ML-r²SCAN gives Ba4Ag3Al (Pmm2) an elastic constant (C33) of 28 GPa.

ML-r²SCAN predicts that HfZrCO (R3m) has an elastic constant (C33) of 345 GPa.

ML-r²SCAN+rVV10 gives Y6BiTe5 (C2/m) an elastic constant (C33) of 85 GPa.

ML-r²SCAN predicts that Ca3Ni2Pd7 (R-3m) has an elastic constant (C33) of 196 GPa.

ML-r²SCAN predicts that SrRhPdHf2 (P4/nmm) has an elastic constant (C33) of 114 GPa.

ML-r²SCAN+U predicts that CaPt4O8 (P-1) has an elastic constant (C33) of 146 GPa.

ML-r²SCAN+rVV10 predicts that Ti2P4S13 (P-1) has an elastic constant (C33) of 38 GPa.

ML-r²SCAN gives HfZrGa2 (P4/mmm) an elastic constant (C33) of 185 GPa.

ML-r²SCAN gives FeTc2Al4 (R-3m) an elastic constant (C33) of 319 GPa.

ML-r²SCAN predicts that Zr2RhOs5 (Pbam) has an elastic constant (C33) of 440 GPa.

ML-r²SCAN predicts that La5Pd2Te (I4/mcm) has an elastic constant (C33) of 68 GPa.

ML-r²SCAN gives KCuZnTe2 (Pnma) an elastic constant (C33) of 50 GPa.

ML-r²SCAN gives Ba2Sr5La3Mg4Ag6Au10 (P4/mmm) an elastic constant (C33) of 69 GPa.

ML-r²SCAN gives PrRu6Se8 (R-3) an elastic constant (C33) of 201 GPa.

ML-r²SCAN gives Ca3AuAl3Sn2 (P-62m) an elastic constant (C33) of 127 GPa.

ML-r²SCAN predicts that Y2Hf3In3Rh8 (R-3m) has an elastic constant (C33) of 232 GPa.